# Machine-learning estimates for known or invented materials

a-Al0.9Hf0.1O1.55 gate dielectric on Si; ML-r²SCAN with hybrid band edges (remark: a learned potential made the glass; this method failed a lab check); conduction-band offset ΔEc (Al0.9Hf0.1O1.55 relative to Si) 1.61 eV